Machine-learning estimates, not calculations

formula & functional & remark & work of separation [J/m²] \\
\hline
VB$_2$(10$\bar{1}$1) [P6/mmm] grown on Cr$_5$B$_3$(112) [I4/mcm] & ML-predicted r²SCAN+rVV10 & - & 4.65 \\
CaIn$_2$P$_2$(0001) [P6$_3$/mmc] grown on K$_2$PtS$_2$(011) [Immm] & ML-predicted r²SCAN+rVV10 & - & 0.65 \\
La(111) on Al2O3(100) (β-gallia structure) & ML-predicted r²SCAN+rVV10 & this method failed a lab check: a work of adhesion's change between two substrates & 0.66 \\
BN(0001) [P6$_3$/mmc] grown on K$_2$O(110) [Fm$\bar{3}$m] & ML-predicted r²SCAN+rVV10 & - & 0.28 \\
P3121 BeF2(10-10) on P2/c ScTaO4(010) & ML-predicted r²SCAN+rVV10 & - & 1.6 \\
Pm-3m RuAl(110) on R-3c Ti2O3(01-12) & ML-predicted r²SCAN+rVV10 & - & 2.54 \\
Pb(001) on Mo2N(001) (anti-anatase structure) & ML-predicted r²SCAN+rVV10 & this method has passed no lab check, and failed one on pairs that react & 1.7 \\
NbRu(111) [P4/mmm] grown on ScSi(111) [Cmcm] & ML-predicted r²SCAN+rVV10 & - & 3.46 \\
ZrH$_2$(101) [I4/mmm] grown on TbZn(111) [Pm$\bar{3}$m] & ML-predicted r²SCAN+rVV10 & - & 2.06 \\
CuInO$_2$(01$\bar{1}$2) [R$\bar{3}$m] grown on Tb$_2$O$_2$Te(101) [I4/mmm] & ML-predicted r²SCAN+rVV10 & - & 1.22 \\
CuAl$_2$(101) [I4/mcm] grown on Ca$_3$BiN(100) [Pm$\bar{3}$m] & ML-predicted r²SCAN+rVV10 & this method failed a lab check: work of separation & 1.7 \\
PdGe(011) [Pnma] grown on PaN(111) [Fm$\bar{3}$m] & ML-predicted r²SCAN+rVV10 & - & 3.48 \\